Learned estimates of DFT results for real and hypothetical materials:

At the ML-DFT-HSE06 level, CsCoS2 (C2/c) shows an estimated band gap of 1.83 eV.
According to ML-DFT-HSE06, Sr3Pd2PuO9 (C2/m) has an estimated band gap of 1.05 eV.